Q: What does ML-hybrid DFT (HSE06) give for tetragonal BeBaPF (P4/nmm, #129)?
A: The predicted bandgap energy is 1.68 eV.

Task: estimate the ML-hybrid DFT (HSE06) result for monoclinic In5Cs7Si6O22 (Pm, #6).
Answer: predicted bandgap energy 3.18 eV

Task: estimate the ML-hybrid DFT (HSE06) result for ZnMnAl4Se8 (P-4).
Answer: predicted bandgap energy 3.36 eV

Task: estimate the ML-GW (G0W0 from r2SCAN) result for Ta2Co2AlSb (C222).
Answer: predicted bandgap energy 1.09 eV

Q: What does ML-hybrid DFT (HSE06) give for orthorhombic InAu5Pd2 (Pbam, #55)?
A: The predicted bandgap energy is 0.00 eV.

Q: What does ML-PBE0 give for triclinic WSn16Zr7O47F (P-1, #2)?
A: The predicted bandgap energy is 1.73 eV.

Task: estimate the ML-hybrid DFT (HSE06) result for cubic NbNiF6 (I-43d, #220).
Answer: predicted bandgap energy 2.23 eV

Q: What does ML-hybrid DFT (HSE06) give for GaPtCuAu (P4mm)?
A: The predicted bandgap energy is 0.00 eV.